Machine-learning estimates.

Formula, Method, Remark, Work of separation [J/m²]
indium(101)/Al-terminated Ti2AlC(0001) interface, ML-r2SCAN+rVV10, this method failed a lab check, 1.5
Al3Sc(111) on YF3(111) (β-YF3 structure), ML-r2SCAN+rVV10, this method failed a lab check, 0.7
strontium(001)/Sr-terminated strontium molybdate(IV) (001) interface, ML-r2SCAN+rVV10, this method failed a lab check, 1.0
cerium(111)/rhenium diboride (11−20) interface, ML-r2SCAN+rVV10, this method failed a lab check, 4.3
gallium(010)/corundum-structured indium oxide (0001) interface, ML-r2SCAN+rVV10, this method failed a lab check, 1.4
potassium(110)/lithium fluoride (110) interface, ML-r2SCAN+rVV10, this method failed a lab check, 0.2
Rh(001) on Ti-ended Ti2AlN(0001) (211 MAX structure), ML-r2SCAN+rVV10, this method failed a lab check, 6.6
cobalt aluminide (110)/Ti-terminated titanium tin carbide (0001) interface, ML-r2SCAN+rVV10, this method failed a lab check, 4.6
titanium(0001)/molybdenum monoboride (112) interface, ML-r2SCAN+rVV10, this method failed a lab check, 5.2
potassium(110)/ceria(110) interface, ML-r2SCAN+rVV10, this method failed a lab check, 1.2
iridium(001)/sodium fluoride (001) interface, ML-r2SCAN+rVV10, this method failed a lab check, 0.4
calcium(111)/potassium chloride (110) interface, ML-r2SCAN+rVV10, this method failed a lab check, 0.4